Estimated by a model fitted to DFT

Cu migration by the vacancy mechanism in Al [Fm-3m] (fcc, on Al's site, paired with a vacancy of Al) was studied in surrogate r2SCAN meta-GGA, where its migration barrier equals 0.79 eV.
The iodine–vacancy pair moving on the arsenic sublattice in ordered zinc-blende In0.5Ga0.5As (1+ charge state) was studied in surrogate r2SCAN meta-GGA, where its migration barrier equals 2.7 eV.
Within surrogate r2SCAN meta-GGA, interstitial vanadium diffusion in zinc-blende gallium antimonide (2+ charge state) is found to have a migration barrier of 1.24 eV.
Within estimated r2SCAN meta-GGA, C migration by the vacancy mechanism in BeO [P63mc] (wurtzite, on Be's site, paired with a vacancy of Be, charge 0) is found to have a migration barrier of 2.63 eV.
Zr migration by the vacancy mechanism in Rh [Fm-3m] (fcc, on Rh's site, paired with a vacancy of Rh) was studied in ML-r2SCAN meta-GGA, where its migration barrier equals 1.95 eV.
Co(i) diffusion in orthorhombic yttrium fluoride (3+ charge state) was studied in ML-r2SCAN meta-GGA, where its migration barrier equals 2.04 eV.
Re(i) diffusion in wurtzite zinc oxide (3+ charge state) was studied in surrogate HSE06 hybrid DFT, where its migration barrier equals 1.29 eV.
Within ML-estimated r2SCAN meta-GGA, Si(i) diffusion in rhombohedral yttrium oxyfluoride (neutral charge state) is found to have a migration barrier of 1.27 eV.
Cr(i) diffusion in zinc-blende indium phosphide (2+ charge state) was studied in ML-estimated HSE06 hybrid DFT, where its migration barrier equals 0.98 eV.
Within surrogate HSE06 hybrid DFT, the strontium–vacancy pair moving on the boron sublattice in zinc-blende boron arsenide (2- charge state) is found to have a migration barrier of 3.78 eV.
Within ML-r2SCAN meta-GGA, Sn migration by the interstitial mechanism in SiC [F-43m] (3C, charge +1) is found to have a migration barrier of 3.19 eV.
I migration by the interstitial mechanism in SnO [P4/nmm] (tetragonal, charge +3) was studied in surrogate r2SCAN meta-GGA, where its migration barrier equals 0.98 eV.
Within ML-predicted HSE06 hybrid DFT, Sb(i) diffusion in θ-aluminum oxide (3+ charge state) is found to have a migration barrier of 1.44 eV.
Within estimated HSE06 hybrid DFT, N migration by the vacancy mechanism in Si [Fd-3m] (diamond-cubic, on Si's site, paired with a vacancy of Si, charge +1) is found to have a migration barrier of 2.92 eV.
The nickel–vacancy pair moving on the cobalt sublattice in fluorite-type cobalt disilicide was studied in estimated r2SCAN meta-GGA, where its migration barrier equals 2.54 eV.
Within ML-HSE06 hybrid DFT, La(i) diffusion in zinc-blende aluminum arsenide (3+ charge state) is found to have a migration barrier of 1.61 eV.
The strontium–vacancy pair moving on the silicon sublattice in orthorhombic nickel monosilicide was studied in surrogate r2SCAN meta-GGA, where its migration barrier equals 1.93 eV.
Within ML-estimated r2SCAN meta-GGA, the palladium–vacancy pair moving on the silver sublattice in fcc silver is found to have a migration barrier of 0.87 eV.
Within ML-predicted r2SCAN meta-GGA, S(i) diffusion in zinc-blende ZnSe (neutral charge state) is found to have a migration barrier of 0.65 eV.
Bi(i) diffusion in rutile germania (1+ charge state) was studied in ML-estimated r2SCAN meta-GGA, where its migration barrier equals 1.22 eV.
Ti(i) diffusion in cuprite copper(I) oxide (3+ charge state) was studied in surrogate r2SCAN meta-GGA, where its migration barrier equals 0.83 eV.
The gold–vacancy pair moving on the carbon sublattice in rock-salt titanium carbide was studied in surrogate r2SCAN meta-GGA, where its migration barrier equals 4.57 eV.
Hf(i) diffusion in zinc-blende cadmium telluride (4+ charge state) was studied in surrogate HSE06 hybrid DFT, where its migration barrier equals 1.47 eV.
Within estimated r2SCAN meta-GGA, Se(i) diffusion in rock-salt magnesium oxide (neutral charge state) is found to have a migration barrier of 1.22 eV.